Estimates from a network trained on simulations for real and hypothetical materials (not calculations).

At the ML-r2SCAN+rVV10 with HSE06 band edges level, monolayer SnSe on Pb(110) (remark: this method failed a lab check) shows a Schottky barrier height for electrons of 0.60 eV.